Estimates for ideal, clean interfaces

According to surrogate r2SCAN+rVV10, GeSe(001) with an α-W(111) overlayer (remark: this method failed a lab check: work of separation) has an ideal work of separation (W_sep) of 2.63 J m⁻². At the surrogate r2SCAN+rVV10 level, P-6m2 WC(10-10) on P3121 GeO2(10-11) (remark: this method failed a lab check: work of separation) shows an ideal work of separation (W_sep) of 1.78 J m⁻².